# ML estimates

We ran ML-DFT-r2SCAN on a-Al$_{2}$O$_{3}$ with a largely disordered NiPb overlayer, interfacial oxygen 7 nm⁻² (remark: a learned potential made the glass) and found that its unrelaxed work of adhesion is 1.7 J m⁻². When a-HfO$_{2}$ with a Zn overlayer is calculated with ML-DFT-r2SCAN (remark: a learned potential made the glass), the unrelaxed work of adhesion is 0.8 J m⁻². When a-HfO$_{2}$ with a Fe$_{3}$Pt overlayer is calculated with ML-DFT-r2SCAN (remark: a learned potential made the glass), the unrelaxed work of adhesion is 2.0 J m⁻². We ran ML-DFT-r2SCAN on a-HfO$_{2}$ with a Ru$_{3}$V overlayer (remark: a learned potential made the glass) and found that its unrelaxed work of adhesion is 2.4 J m⁻². We ran ML-DFT-r2SCAN on largely disordered Ni3Zr on amorphous ZrO2 (remark: a learned potential made the glass) and found that its unrelaxed work of adhesion is 3.7 J m⁻². When a-Al$_{2}$O$_{3}$ with a crystalline HfNbC$_{2}$ overlayer, interfacial oxygen 4.5 nm⁻² is calculated with ML-DFT-r2SCAN (remark: a learned potential made the glass), the unrelaxed work of adhesion is 2.7 J m⁻². When AlSi on amorphous Al2O3 is calculated with ML-DFT-r2SCAN (remark: a learned potential made the glass), the unrelaxed work of adhesion is 2.0 J m⁻². When a-Al$_{2}$O$_{3}$ with a Bi$_{3}$Nb overlayer is calculated with ML-DFT-r2SCAN (remark: a learned potential made the glass), the unrelaxed work of adhesion is 0.2 J m⁻². We ran ML-DFT-r2SCAN on a-ZrO$_{2}$ with a crystalline Si$_{3}$Nb overlayer (remark: a learned potential made the glass) and found that its unrelaxed work of adhesion is 1.9 J m⁻². We ran ML-DFT-r2SCAN on a-HfSiO$_{4}$ with a largely disordered Cd$_{3}$Al overlayer, interfacial oxygen 7 nm⁻² (remark: a learned potential made the glass) and found that its unrelaxed work of adhesion is 2.7 J m⁻². We ran ML-DFT-r2SCAN on a-ZrO$_{2}$ with a largely disordered Al$_{3}$Sb overlayer (remark: a learned potential made the glass) and found that its unrelaxed work of adhesion is 2.0 J m⁻². We ran ML-DFT-r2SCAN on a-HfO$_{2}$ with a crystalline Nb$_{3}$SbC$_{4}$ overlayer (remark: a learned potential made the glass) and found that its unrelaxed work of adhesion is 1.0 J m⁻². When Al3Ca on amorphous ZrO2 with 4.5 O/nm² between them is calculated with ML-DFT-r2SCAN (remark: a learned potential made the glass), the unrelaxed work of adhesion is 2.9 J m⁻². When a-ZrO$_{2}$ with a crystalline ScMo overlayer is calculated with ML-DFT-r2SCAN (remark: a learned potential made the glass), the unrelaxed work of adhesion is 4.6 J m⁻². When a-ZrO$_{2}$ with an AgTc overlayer, interfacial oxygen 7 nm⁻² is calculated with ML-DFT-r2SCAN (remark: a learned potential made the glass), the unrelaxed work of adhesion is 2.4 J m⁻². When a-HfO$_{2}$ with a crystalline PdC overlayer is calculated with ML-DFT-r2SCAN (remark: a learned potential made the glass), the unrelaxed work of adhesion is 1.6 J m⁻². When crystalline TiPtN2 on amorphous HfSiO4 is calculated with ML-DFT-r2SCAN (remark: a learned potential made the glass), the unrelaxed work of adhesion is 1.3 J m⁻². We ran ML-DFT-r2SCAN on a-Al$_{2}$O$_{3}$ with a crystalline MoScN$_{2}$ overlayer, interfacial oxygen 2 nm⁻² (remark: a learned potential made the glass) and found that its unrelaxed work of adhesion is 3.2 J m⁻². We ran ML-DFT-r2SCAN on CoSr on amorphous HfSiO4 (remark: a learned potential made the glass) and found that its unrelaxed work of adhesion is 2.1 J m⁻². We ran ML-DFT-r2SCAN on Mg3Pt on amorphous HfO2 (remark: a learned potential made the glass) and found that its unrelaxed work of adhesion is 2.0 J m⁻². When a-HfO$_{2}$ with an Y$_{3}$Cd overlayer is calculated with ML-DFT-r2SCAN (remark: a learned potential made the glass), the unrelaxed work of adhesion is 3.6 J m⁻². When a-SiO$_{2}$ with a LuV overlayer is calculated with ML-DFT-r2SCAN (remark: a learned potential made the glass), the unrelaxed work of adhesion is 2.9 J m⁻². When a-ZrO$_{2}$ with a largely disordered AlBa overlayer is calculated with ML-DFT-r2SCAN (remark: a learned potential made the glass), the unrelaxed work of adhesion is 2.6 J m⁻². We ran ML-DFT-r2SCAN on a-Al$_{2}$O$_{3}$ with a Ru$_{3}$Lu overlayer (remark: a learned potential made the glass) and found that its unrelaxed work of adhesion is 2.7 J m⁻². We ran ML-DFT-r2SCAN on a-HfSiO$_{4}$ with a HfW overlayer, interfacial oxygen 7 nm⁻² (remark: a learned potential made the glass) and found that its unrelaxed work of adhesion is 2.2 J m⁻². When a-HfO$_{2}$ with a crystalline Rh$_{3}$Ru overlayer, interfacial oxygen 4.5 nm⁻² is calculated with ML-DFT-r2SCAN (remark: a learned potential made the glass), the unrelaxed work of adhesion is 1.7 J m⁻². When MgRu on amorphous HfO2 with 7 O/nm² between them is calculated with ML-DFT-r2SCAN (remark: a learned potential made the glass), the unrelaxed work of adhesion is 3.6 J m⁻². When a-SiO$_{2}$ with a SrTl overlayer is calculated with ML-DFT-r2SCAN (remark: a learned potential made the glass), the unrelaxed work of adhesion is 1.9 J m⁻². When largely disordered ScV on amorphous ZrO2 is calculated with ML-DFT-r2SCAN (remark: a learned potential made the glass), the unrelaxed work of adhesion is 5.0 J m⁻². When a-SiO$_{2}$ with a V$_{3}$Al overlayer is calculated with ML-DFT-r2SCAN (remark: a learned potential made the glass), the unrelaxed work of adhesion is 1.3 J m⁻². When a-Al$_{2}$O$_{3}$ with an Au$_{3}$Ag overlayer, interfacial oxygen 2 nm⁻² is calculated with ML-DFT-r2SCAN (remark: a learned potential made the glass), the unrelaxed work of adhesion is 1.7 J m⁻². When crystalline Pd on amorphous Al2O3 is calculated with ML-DFT-r2SCAN (remark: a learned potential made the glass), the unrelaxed work of adhesion is 1.0 J m⁻².